compound; symmetry; functional; remark; result
a-SiO₂-Al₂O₃-TiO₂ (26.7 mol% TiO₂ and 21.2 mol% Al₂O₃, balance SiO₂); -; ML-r²SCAN+rVV10; a learned potential made the glass; E_form -3.09 eV atom⁻¹
TlSmW₂O₈; C2/c; ML-r²SCAN+rVV10; -; m_e* 2.47 mₑ